Formula, Symmetry, Functional, Remark, Result
IrO2(110) with a NiAl(110) overlayer, -, ML-r2SCAN+rVV10, this method failed a lab check, W_sep 2.9 J/m^2
orthorhombic CoSmO3, Pnma, ML-r2SCAN+U, -, effective mass of holes 5 m0